Hg3MgSe4 (space group #38), Hg_i center, in the growth limit that most favours this defect by ML-r2SCAN+rVV10 with HSE06 band edges (remark: further charges may be stable) => formation energy with the Fermi level at midgap 0.3 eV
Al2GeSe (space group #122), N_Se center by an ML model of the study of a defect (r2SCAN, against HSE06's band edges) (remark: further charges may be stable) => defect formation energy at mid-gap under the most favorable growth conditions 2.2 eV
Pb5ZrTi4O15 (space group Cmm2), Mg on Zr's site, in the growth that favours it most by ML-r2SCAN with HSE06 band edges (remark: further charges may be stable) => formation energy with the Fermi level at midgap -0.3 eV
BiCdSbO6 (space group P312), Ge on Bi's site, in the growth that favours it most by ML-r2SCAN with HSE06 band edges (remark: further charges may be stable) => formation energy with the Fermi level at midgap 2.2 eV
ZnS (space group #156), Cu_Zn center, in the growth limit that most favours this defect by ML-r2SCAN with HSE06 band edges (remark: further charges may be stable) => formation energy with the Fermi level at midgap 0.0 eV
VK3O3S (space group #11), Sr_S center, in the growth limit that most favours this defect by ML-r2SCAN with HSE06 band edges (remark: further charges may be stable) => formation energy with the Fermi level at midgap 2.7 eV
ScAgO2 (space group #194), V_Sc center, in the growth limit that most favours this defect by ML-r2SCAN with HSE06 band edges (remark: further charges may be stable) => formation energy with the Fermi level at midgap 2.7 eV
In2Al2TeSe3 (space group C2), Sb on Te's site, in the growth that favours it most by ML-r2SCAN with HSE06 band edges (remark: further charges may be stable) => formation energy with the Fermi level at midgap 0.6 eV